Surrogate-model predictions

1. TaN(112̄0) (P6̄m2) on BaI₂(001) (Pnma): estimated r2SCAN+rVV10 (remark: this method failed a lab check: work of separation) work of separation W_sep 0.94 J m-2
2. WSi₂(001) (I4/mmm) on NiAl(110) (Pm3̄m): estimated r2SCAN+rVV10 work of separation W_sep 3.04 J m-2
3. P-3m1 SrMg2Sb2(0001) on Fm-3m GeTe(111): estimated r2SCAN+rVV10 work of separation W_sep 0.54 J m-2
4. Tl(0001) on a NbN(001) substrate: estimated r2SCAN+rVV10 (remark: this method has passed no lab check, and failed one on pairs that react) work of separation W_sep 1.05 J m-2
5. YH₂(111) (Fm3̄m) on Pt₆Si₅(001) (P2₁/m): estimated r2SCAN+rVV10 work of separation W_sep 2.86 J m-2
6. InS(010) (Pnnm) on GaN(110) (F4̄3m): estimated r2SCAN+rVV10 work of separation W_sep 1.83 J m-2
7. Ir(100) (Fm3̄m) on BaCu₂O₂(001) (I4₁/amd): estimated r2SCAN+rVV10 (remark: this method failed a lab check: work of separation) work of separation W_sep 1.84 J m-2
8. CoGa₃(111) (P4₂/mnm) on V₂AlC(0001) (P6₃/mmc): estimated r2SCAN+rVV10 work of separation W_sep 4.15 J m-2
9. Pt₃Sn(111) on a La-terminated La₂SiO₅(010) substrate: estimated r2SCAN+rVV10 (remark: this method failed a lab check: a work of adhesion's change between two substrates) work of separation W_sep 0.98 J m-2
10. P63/mmc Hf(10-11) on P-4m2 AlInP2(112) [zincblende (110)]: estimated r2SCAN+rVV10 (remark: this method failed a lab check: work of separation) work of separation W_sep 2.65 J m-2
11. RuO₂(110) (P4₂/mnm) on CdZnTe₂(001) (P4̄m2) [zincblende (100)]: estimated r2SCAN+rVV10 (remark: this method failed a lab check: work of separation) work of separation W_sep 0.84 J m-2
12. Pt₂Ge(101̄0) (P6̄2m) on MoGe₂(101) (Pnma): estimated r2SCAN+rVV10 work of separation W_sep 3.26 J m-2